# Estimates from a network trained on simulations for known or invented materials (not calculations)

When TaNb2Ni18W3 [C222_1, No. 20] is calculated with ML-DFT-r2SCAN, the G is 104 GPa.
We ran ML-DFT-r2SCAN on ZrNbCN [Pnma, No. 62] and found that its G is 180 GPa.
When Fr2YbAgF6 [Fm-3m, No. 225] is calculated with ML-DFT-r2SCAN, the G is 19.0 GPa.
When NaIn2Al3S8 [Imm2] is calculated with ML-r2SCAN+rVV10, the G is 26.9 GPa.